{"compound": "CsPd14CuFeS2", "space_group": "Pm-3m, cubic", "method": "ML-DFT (r2SCAN)", "density of states at the Fermi level [per eV per atom]": 0.90}
{"compound": "zinc vanadium oxide Zn3VO6", "space_group": "Cmc2_1, orthorhombic", "method": "ML-hybrid DFT (HSE06)", "electronic polarizability [Å³ per formula unit]": 15.8}
{"compound": "Ba3GaS4Br", "space_group": "Pnma", "method": "ML-r2SCAN and r2SCAN+rVV10", "frequency of the highest polar LO mode [cm-1]": 402}
{"compound": "strontium scandium antimonide SrScSb2", "space_group": "R-3m, rhombohedral", "method": "ML-r2SCAN+rVV10", "longitudinal wave velocity [km/s]": 3.75}